These calculated values have been blurred a little, so none is exact.

Modelling vacancy-assisted diffusion of substitutional vanadium on Cu sites in fcc copper with approximate r²SCAN, one finds that the binding energy between a solute atom and a vacancy (positive if favourable) is 0.00 eV.
Within approximate HSE06, the E_bind for (Ge_Al-Ti_Al)^3- from Ge_Al^2- + Ti_Al^1- (energy released on pairing) for a defect pair of a substitutional Ge impurity at the Al site and a substitutional Ti impurity at the Al site in α-aluminium oxide (R-3c) (remark: some electrons of Ge_Al–Ti_Al(-3) may be the host's own) comes to about -0.38 eV.
In the case of S_Ge at the GaAs/Ge(110) heterointerface (1.46 × 10¹⁴ atoms per square centimeter) (remark: another sort of site lies lower), the shift in band alignment of GaAs with respect to germanium from approximate r²SCAN is about 0.4 eV.
System: a defect pair of a substitutional F impurity at the O site and the H interstitial in theta-aluminium oxide; functional: approximate HSE06; E_bind for Fermi energy at the conduction band edge (energy released on pairing): 0.15 eV.
Here the highest TS energy among impurity hops for vacancy-assisted diffusion of substitutional Hf on La sites in hexagonal lanthanum(III) oxide (q = -2) is given by approximate r²SCAN as 1.37 eV.
In the approximate r2SCAN (Ansatz, on a learned potential's structure, mesh ang: 32) description of a Σ3 (110) twist grain boundary in Mo with N at interstitial site 2, the segregation energy per defect is -1.14 eV.
Question: For a-Ti0.50Si0.50/Si (contact sample 14, dopant: Sb_Si, plane 5, site 4, NN: 4 Si), what is the electron barrier height shift in approximate HSE06+SOC? Answer: about -1.0 eV.
The short answer is that the approximate r²SCAN highest TS energy among impurity hops for vacancy-assisted diffusion of substitutional N on C sites in rock-salt tantalum monocarbide is about 2.85 eV.
Within the approximate HSE06 approximation, the E_bind for (N_O-N_O)^1- from N_O^1- + N_O^0 (energy released on pairing) for a defect pair of a substitutional N impurity at the O site and a substitutional N impurity at the O site in B1 magnesia takes the value about 0.61 eV.
Result for Nb migration by the vacancy mechanism in Ti (P63/mmc, hcp, on Ti's site, paired with a vacancy of Ti), approximate r²SCAN level, activation energy for diffusion: about 2.82 eV.
Approximate PBE0 predicts the E_bind for (Li_Al-Li_Al)^4- from Li_Al^2- + Li_Al^2- (energy released on pairing) for a defect pair of a substitutional Li impurity at the Al site and a substitutional Li impurity at the Al site in wurtzite aluminum nitride (P63mc) (remark: Li_Al–Li_Al(-4) may not be converged; Li_Al–Li_Al can rearrange into a lower defect) to be -2.4 eV.
For a system consisting of a defect pair of a substitutional Al impurity at the Zr site and a substitutional N impurity at the O site in monoclinic ordered Hf0.5Zr0.5O2 (Pc, compositionally ordered alloy), the approximate HSE06 E_bind for Fermi energy at the conduction band edge (energy released on pairing) is -0.4 eV.
Turning to a defect pair of a substitutional Sn impurity at the Ga site and an As vacancy in ZB gallium(III) arsenide (remark: Sn_Ga–v_As can rearrange into a lower defect), the approximate HSE06 E_CBM - E(2+/0) amounts to about 0.61 eV.
The predicted E_bind for neutral pair from neutral constituents (energy released on pairing) for a defect pair of a substitutional F impurity at the O site and a substitutional N impurity at the O site in anatase titania, using approximate HSE06, is about 1.7 eV.
If approximate r2SCAN (VASP, relaxed, k points: 4) is used for the B-on-Si substitution with 7 Ti and 2 Si neighbours in the film of the a-Ti0.50Si0.50-on-Si contact (site 11, sample 7), the resulting dopant segregation energy referenced to the bulk is -0.4 eV.
